# Learned estimates of DFT results for materials that may not exist (not first-principles results)

According to ML-DFT-HSE06, Lu2In3P5 (P21/c) has an estimated energy gap of 0.8 eV.

According to ML-DFT-r2SCAN, the (11-22) surface of HfW2 (P6/mmm) has a work function of 4.0 eV.

According to ML-DFT-HSE06, SrY2CuAsS7 (I-4) has an electronic dielectric constant of 6.8.

According to ML-r2SCAN+rVV10, amorphous Si41Y20Mo20Al19 oxide (remark: a learned potential made the glass) has a ΔE_f of -3.0 eV per atom.

According to ML-r2SCAN+rVV10, bilayer ZrP (remark: this method failed a lab check) has a separation energy per unit area of 0.41 J/m².

According to ML-r2SCAN+U, YNiAsO4 (P21) has a bulk elastic modulus of 95 GPa.

At the ML-r2SCAN+rVV10 level, hexagonal CdBr2(0001) [4H polytype] on top of trigonal CaCd2P2(0001) (remark: this method failed a lab check) shows a work of separation per unit area of 0.3 J/m².

At the ML-DFT-HSE06 level, Pa3Ti2Ni2Sn5Ir3 (F-43m) shows an estimated energy gap of 0.4 eV.